Estimated by a model fitted to DFT

Q: What does ML-r²SCAN+rVV10 give for a film of Mo2GaC (0001) on CoSi2 (110)?
A: The work of separation is 4.87 J/m².

Q: What does ML-r²SCAN+rVV10 give for Fd-3m C(100) on Amm2 BaTiO3(100)?
A: The work of separation is 3.06 J/m².

Q: What does ML-r²SCAN+rVV10 give for a film of CuTe (001) on Ga4GeO8 (001) (remark: this method failed a lab check: work of separation)?
A: The work of separation is 0.33 J/m².

Task: estimate the ML-r²SCAN+rVV10 result for Cmc21 MoP2(010) on P42/mnm CrO2(110).
Answer: work of separation 1.34 J/m²

Task: estimate the ML-r²SCAN+rVV10 result for a film of SrPd5 (0001) on HfW2 (111).
Answer: work of separation 5.78 J/m²

Q: What does ML-r²SCAN+rVV10 give for a film of SrHg (110) on AlF3 (10-14) (remark: this method failed a lab check: work of separation)?
A: The work of separation is 0.97 J/m².

Task: estimate the ML-r²SCAN+rVV10 result for a film of TiSi2 (001) (Fddd) on InSe (0001) (P-6m2) (remark: this method failed a lab check: work of separation).
Answer: work of separation 0.54 J/m²

Q: What does ML-r²SCAN+rVV10 give for Fm-3m K2PdCl6(111) on P63/mmc InSe(0001)?
A: The work of separation is 0.23 J/m².

Q: What does ML-r²SCAN+rVV10 give for a film of NiSi (011) on TaP (001)?
A: The work of separation is 4.35 J/m².

Task: estimate the ML-r²SCAN+rVV10 result for I4/mmm Pt2Si(101) on I4/mmm In(110).
Answer: work of separation 2.23 J/m²

Task: estimate the ML-r²SCAN+rVV10 result for a film of ZrGe2 (010) on Ti3InN (100).
Answer: work of separation 3.32 J/m²

Task: estimate the ML-r²SCAN+rVV10 result for a film of Ru (0001) on Rb3AuO (110) (remark: this method failed a lab check: work of separation).
Answer: work of separation 0.61 J/m²

Q: What does ML-r²SCAN+rVV10 give for a film of PdSb2 (100) on CuGaO2 (01-12) (remark: this method failed a lab check: work of separation)?
A: The work of separation is 0.62 J/m².

Q: What does ML-r²SCAN+rVV10 give for a film of Cu3Au (100) on PrMg2 (100)?
A: The work of separation is 2.7 J/m².

Q: What does ML-r²SCAN+rVV10 give for I4/mmm Cs2HgO2(110) on Fm-3m K2Te(110)?
A: The work of separation is 0.39 J/m².

Task: estimate the ML-r²SCAN+rVV10 result for a film of InTe (100) on LiO (10-12) (remark: this method failed a lab check: work of separation).
Answer: work of separation 0.89 J/m²

Task: estimate the ML-r²SCAN+rVV10 result for a film of NbRuSb (110) on As2Se3 (010).
Answer: work of separation 1.31 J/m²

Q: What does ML-r²SCAN+rVV10 give for a film of TiB2 (10-12) on Ir3Ge7 (110)?
A: The work of separation is 3.44 J/m².

Q: What does ML-r²SCAN+rVV10 give for a film of ZrTe5 (010) on Bi2Se3 (0001) (remark: this method failed a lab check: work of separation)?
A: The work of separation is 0.2 J/m².

Task: estimate the ML-r²SCAN+rVV10 result for a film of Bi2SiO5 (100) on Ba3GeO (010).
Answer: work of separation 1.3 J/m²

Task: estimate the ML-r²SCAN+rVV10 result for CuPd(110) on SrMoO4(112) (scheelite structure) (remark: this method failed a lab check: a work of adhesion's change between two substrates).
Answer: work of separation 0.8 J/m²

Q: What does ML-r²SCAN+rVV10 give for a film of Mo3Al2C (100) on LiGa (100)?
A: The work of separation is 3 J/m².

Q: What does ML-r²SCAN+rVV10 give for a film of ThN (100) on YPd3 (100)?
A: The work of separation is 3.17 J/m².

Task: estimate the ML-r²SCAN+rVV10 result for Pbam Y4C5(010) on Immm Nb3B4(101).
Answer: work of separation 3.74 J/m²

Q: What does ML-r²SCAN+rVV10 give for a film of Pd (111) on MgAu (111)?
A: The work of separation is 2.96 J/m².

Task: estimate the ML-r²SCAN+rVV10 result for Pm-3m Ti3AlN(100) on I4/m Ba2CaWO6(001) (remark: this method failed a lab check: work of separation).
Answer: work of separation 2.94 J/m²

Q: What does ML-r²SCAN+rVV10 give for a film of tetragonal YSi2 (001) on Pd3Te2 (010)?
A: The work of separation is 2.62 J/m².

Task: estimate the ML-r²SCAN+rVV10 result for a film of Pd2Ge (10-10) on NbIr (101).
Answer: work of separation 3.5 J/m²

Task: estimate the ML-r²SCAN+rVV10 result for P4/mbm Nb3Si2(100) on I4/m Nb4N5(001).
Answer: work of separation 3.22 J/m²

Q: What does ML-r²SCAN+rVV10 give for P6/mmm LaCu2(10-11) on I4/m Ga2Te5(100) (remark: this method failed a lab check: work of separation)?
A: The work of separation is 1.73 J/m².

Q: What does ML-r²SCAN+rVV10 give for a film of B13C2 (0001) on Ba5Nb4O15 (0001) (remark: this method failed a lab check: work of separation)?
A: The work of separation is 3.17 J/m².

Q: What does ML-r²SCAN+rVV10 give for R-3m NaHF2(11-20) on Pbcm TlF(100)?
A: The work of separation is 0.26 J/m².